Estimated by a model fitted to DFT

According to ML-predicted r2SCAN+rVV10, the rock salt-structured tantalum nitride (001)–beryllium(0001) interface (remark: this method has passed no lab check, and failed one on pairs that react) has an ideal work of separation of 2.6 J/m2.

According to ML-predicted r2SCAN+rVV10, Pm-3m strontium titanate (100) on an I-42d silver aluminum sulfide (101) substrate has an ideal work of separation of 0.88 J/m2.

According to ML-predicted r2SCAN+rVV10, R-3m B6P(01-12) on Pbcm TlF(001) has an ideal work of separation of 2.05 J/m2.

According to ML-predicted r2SCAN+rVV10, I4/mcm ditantalum silicide (211) on an I4/mcm diiron boride (101) substrate has an ideal work of separation of 4.34 J/m2.

According to ML-predicted r2SCAN+rVV10, Pbcn dimolybdenum carbide (010) on a Pbcn rhodium(III) oxide (001) substrate (remark: this method failed a lab check: work of separation) has an ideal work of separation of 3.97 J/m2.

At the ML-predicted r2SCAN+rVV10 level, I4/mcm Cr5B3(112) on an I4/mmm tungsten disilicide (001) substrate shows an ideal work of separation of 4.55 J/m2.

According to ML-predicted r2SCAN+rVV10, Cmcm zirconium digermanide (010) on a F-43m indium antimonide (110) substrate (remark: this method failed a lab check: work of separation) has an ideal work of separation of 1.21 J/m2.

According to ML-predicted r2SCAN+rVV10, Fm-3m copper(111) on a R-3c indium fluoride (01-12) substrate (remark: this method failed a lab check: work of separation) has an ideal work of separation of 0.89 J/m2.